Machine-learning estimates, not calculations

crystal	functional	work of separation [J/m²]
Co2FeGa (111) (Fm-3m) deposited on Co2MnSi (111) (Fm-3m)	surrogate r2SCAN+rVV10	6.01